Q: What does ML-r2SCAN on a learned potential's paths give for Hg migration by the interstitial mechanism in HgBe3S4 (space group R3m) (charge: 2, path: the easiest)?
A: The migration barrier is 0.35 eV.

Task: estimate the ML-r2SCAN on a learned potential's paths result for vacancy-mediated Mg self-diffusion in Mg3Ir (space group Pm-3n) (path: the easiest).
Answer: migration barrier 0.46 eV

Q: What does ML-r2SCAN on a learned potential's paths give for Sr migration by the interstitial mechanism in SrO (space group Fm-3m) (charge: 2, path: the easiest)?
A: The migration barrier is 0.58 eV.

Q: What does ML-r2SCAN on a learned potential's paths give for Ag diffusing interstitially in Ag14InAl (space group Amm2) (path: the easiest)?
A: The migration barrier is 0.08 eV.

Task: estimate the ML-r2SCAN on a learned potential's paths result for Cd diffusing interstitially in CdAl2As2Te (space group Cmc2_1) (ion charge: 2, path: the easiest).
Answer: migration barrier 0.33 eV

Q: What does ML-HSE06 on a learned potential's paths give for Sr migration by the interstitial mechanism in SrNb2O6 (space group Pbam) (charge: 2, path: the easiest)?
A: The migration barrier is 2.94 eV.

Task: estimate the ML-HSE06 on a learned potential's paths result for Cd diffusing interstitially in Cd8S7Se (space group F-43m) (ion charge: 2, path: the easiest).
Answer: migration barrier 0.65 eV

Q: What does ML-r2SCAN on a learned potential's paths give for O migration by the vacancy mechanism in GaTaO4 (space group Pbcn) (charge: -2, path: the easiest)?
A: The migration barrier is 1.35 eV.

Q: What does ML-HSE06 on a learned potential's paths give for vacancy-mediated vanadium self-diffusion in Ti2V3Ge4O15 (space group C2/c) (ion charge: 3, path: the easiest)?
A: The migration barrier is 2.09 eV.

Task: estimate the ML-HSE06 on a learned potential's paths result for vacancy-mediated La self-diffusion in La11P3H2O25 (space group I4/mmm) (ion charge: 3, path: the easiest).
Answer: migration barrier 2.06 eV

Q: What does ML-r2SCAN on a learned potential's paths give for vacancy-mediated S self-diffusion in Sm16AsS15 (space group Pmmm) (path: the easiest)?
A: The migration barrier is 2.40 eV.

Q: What does ML-r2SCAN on a learned potential's paths give for vacancy-mediated Ag self-diffusion in LaCoAg (space group Cmce) (path: the easiest)?
A: The migration barrier is 0.54 eV.

Q: What does ML-r2SCAN on a learned potential's paths give for Sb migration by the vacancy mechanism in Cs3SbO3 (space group P213) (charge: 2, path: the easiest)?
A: The migration barrier is 1.12 eV.

Task: estimate the ML-r2SCAN on a learned potential's paths result for vacancy-mediated Li self-diffusion in Li8TaNb7O24 (space group R3) (ion charge: 1, path: the easiest).
Answer: migration barrier 1.29 eV

Task: estimate the ML-HSE06 on a learned potential's paths result for vacancy-mediated B self-diffusion in CaSnB2S6 (space group R-3) (ion charge: 2, path: the easiest).
Answer: migration barrier 1.18 eV

Task: estimate the ML-r2SCAN on a learned potential's paths result for vacancy-mediated Ba self-diffusion in K2Ba3Cr3W2O19 (space group Cc) (ion charge: 2, path: the easiest).
Answer: migration barrier 1.55 eV